# A fitted model's guesses for known or invented materials (not simulated directly)

ZnGa2O4 (zinc gallate) (Imma, orthorhombic), silicon atom occupying a gallium lattice site (Si_Ga) by ML-HSE06 (remark: further charges may be stable) -> transition level ε(+/0) measured from the VBM 3.3 eV
NbWIr6 (Cmc2_1, orthorhombic) by ML-r²SCAN, from the Fermi surface -> average unscreened plasma frequency 4.5 eV
P4/mmm TaRu(101) on Fm-3m CdF2(110) by ML-r²SCAN+rVV10 with HSE06 band edges (remark: this method failed a lab check) -> electron Schottky barrier 0.1 eV
Fe2TcIn (I4/mmm, tetragonal) by ML-r2SCAN -> estimated VBM–CBM gap 0.0 eV
Pb6SiO8 (I-4) by ML-DD-r²SCANH with spin-orbit coupling -> estimated VBM–CBM gap 3.6 eV
Ca3LuAg2Hg6Pd12 (C2/m, monoclinic) by ML-r2SCAN -> incompressibility 101 GPa
Na2Li2PoO4(010) slab (P-1, triclinic) by ML-r2SCAN -> ionization energy 4.4 eV
C13H21NO3 (P2_1, monoclinic) by ML-r2SCAN -> incompressibility 11 GPa
bilayer CrPSe4 by ML-r²SCAN+rVV10 (remark: this method failed a lab check) -> separation energy per unit area 0.27 J/m^2
InP0.4375As0.5625/Ga0.25In0.75As heterostructure, pseudomorphic on Al0.125Ga0.875Sb(001) by ML-HSE06 + spin-orbit coupling (remark: this method failed a lab check) -> valence band offset of InAs0.5625P0.4375 with respect to In0.75Ga0.25As -0.2 eV
single-layer GaTe/Ti(0001) by ML-r²SCAN+rVV10 with HSE06 band edges (remark: this method failed a lab check) -> electron Schottky barrier 0.7 eV
TiN(001)–Hf-terminated aluminium diboride-type HfB2(0001) interface by ML-r²SCAN+rVV10 (remark: this method failed a lab check) -> interface separation energy 2.9 J/m^2